# ML estimates (not first-principles results)

ML-DFT-r2SCAN run on Ge(IO3)4 (P-1), at 300 K finished: isotopically pure lattice thermal conductivity = 2.3 W/(m K)
ML-DFT-r2SCAN run on tetragonal Bi2CaCs2Sr (P-4m2, #115), temperature: 300 finished: mean lattice thermal conductivity with one isotope of each element at 300 K by the Boltzmann equation in r2SCAN = 0.8 W/(m K)
ML-DFT-r2SCAN run on tetragonal CaCl2CuO2Zn (I4/mmm, #139), for T = 300 K finished: isotopically pure lattice thermal conductivity = 3.1 W/(m K)
ML-DFT-r2SCAN run on tetragonal AsLaOS2 (P4/nmm, #129), for T = 300 K finished: isotopically pure lattice thermal conductivity = 4 W/(m K)
ML-DFT-r2SCAN run on Rb3KNa2Bi2 (P-3m1), at 300 K finished: isotopically pure lattice thermal conductivity = 0.5 W/(m K)
ML-DFT-r2SCAN run on monoclinic Ho2O11Te4 (C2/c, #15), for T = 300 K finished: isotopically pure lattice thermal conductivity = 2.5 W/(m K)
ML-r²SCAN+U run on AuCo5O8 (F-43m), at 300 K finished: isotopically pure lattice thermal conductivity = 9 W/(m K)
ML-DFT-r2SCAN run on monoclinic SnSr4Te5 (C2/m, #12), for T = 300 K finished: isotopically pure lattice thermal conductivity = 1.9 W/(m K)
ML-DFT-r2SCAN run on triclinic AgHo3O6 (P-1, #2), for T = 300 K finished: isotopically pure lattice thermal conductivity = 7 W/(m K)
ML-r²SCAN+rVV10 run on InSbSe (Pnma), at 300 K finished: isotopically pure lattice thermal conductivity = 4 W/(m K)
ML-r²SCAN+U run on triclinic HfMgO6Si2 (P-1, #2), for T = 300 K finished: isotopically pure lattice thermal conductivity = 7 W/(m K)
ML-r²SCAN+rVV10 run on orthorhombic GeP3RbSiSn (Cmc21, #36) finished: mean lattice thermal conductivity with one isotope of each element at 300 K by the Boltzmann equation in r2SCAN = 2.4 W/(m K)
ML-DFT-r2SCAN run on orthorhombic O12Pr5Y3 (I212121, #24), for T = 300 K finished: isotopically pure lattice thermal conductivity = 8 W/(m K)
ML-r²SCAN+U run on monoclinic BiGeO35Sn7Ta7 (P21/m, #11), for T = 300 K finished: isotopically pure lattice thermal conductivity = 4 W/(m K)
ML-r²SCAN+rVV10 run on Be7AlAsTe7 (Pmm2), at 300 K finished: isotopically pure lattice thermal conductivity = 51 W/(m K)
ML-DFT-r2SCAN run on orthorhombic Ba3Li4P4 (Immm, #71), for T = 300 K finished: isotopically pure lattice thermal conductivity = 1.8 W/(m K)
ML-DFT-r2SCAN run on SrY2RhO6 (P1), temperature: 300 finished: mean lattice thermal conductivity with one isotope of each element at 300 K by the Boltzmann equation in r2SCAN = 5 W/(m K)
ML-DFT-r2SCAN run on tetragonal As4CdSi2Sr (I-4, #82) finished: mean lattice thermal conductivity with one isotope of each element at 300 K by the Boltzmann equation in r2SCAN = 1.1 W/(m K)
ML-DFT-r2SCAN run on monoclinic Sc3Te6Y (C2, #5), temperature: 300 finished: mean lattice thermal conductivity with one isotope of each element at 300 K by the Boltzmann equation in r2SCAN = 2.2 W/(m K)
ML-DFT-r2SCAN run on tetragonal ordered GaSb0.8P0.2 (I-4, #82), temperature: 300 finished: mean lattice thermal conductivity with one isotope of each element at 300 K by the Boltzmann equation in r2SCAN = 21 W/(m K)
ML-r²SCAN+rVV10 run on triclinic CsS3Si (P-1, #2), for T = 300 K finished: isotopically pure lattice thermal conductivity = 1.1 W/(m K)
ML-r²SCAN+U run on monoclinic BLiO3Sn (C2/m, #12), for T = 300 K finished: isotopically pure lattice thermal conductivity = 3 W/(m K)
ML-DFT-r2SCAN run on monoclinic CuSe4Tm2 (P2/m, #10) finished: mean lattice thermal conductivity with one isotope of each element at 300 K by the Boltzmann equation in r2SCAN = 2.0 W/(m K)
ML-r²SCAN+U run on monoclinic Ba17Nb3Ni3O46Ti8 (Cm, #8), for T = 300 K finished: isotopically pure lattice thermal conductivity = 2.5 W/(m K)
ML-DFT-r2SCAN run on orthorhombic F4RbRu (Amm2, #38), for T = 300 K finished: isotopically pure lattice thermal conductivity = 1.4 W/(m K)
ML-r²SCAN+rVV10 run on orthorhombic AgInS3Zn (C2221, #20), temperature: 300 finished: mean lattice thermal conductivity with one isotope of each element at 300 K by the Boltzmann equation in r2SCAN = 1.6 W/(m K)
ML-r²SCAN+rVV10 run on monoclinic HLa12N3O6Se9 (C2/c, #15), for T = 300 K finished: isotopically pure lattice thermal conductivity = 1.6 W/(m K)
ML-r²SCAN+U run on monoclinic Cr3F18Mg2Mn4 (P21/c, #14), for T = 300 K finished: isotopically pure lattice thermal conductivity = 2.6 W/(m K)
ML-r²SCAN+rVV10 run on trigonal ordered Be3As0.5P1.5 (P-3m1, #164), for T = 300 K finished: isotopically pure lattice thermal conductivity = 11 W/(m K)
ML-DFT-r2SCAN run on monoclinic B2Ba2O5 (P21/c, #14), for T = 300 K finished: isotopically pure lattice thermal conductivity = 1.4 W/(m K)
ML-DFT-r2SCAN run on trigonal HfO6SrW (P-31c, #163) finished: mean lattice thermal conductivity with one isotope of each element at 300 K by the Boltzmann equation in r2SCAN = 4 W/(m K)
ML-r²SCAN+rVV10 run on triclinic Be2MgS6Sb12Se15 (P-1, #2), for T = 300 K finished: isotopically pure lattice thermal conductivity = 0.9 W/(m K)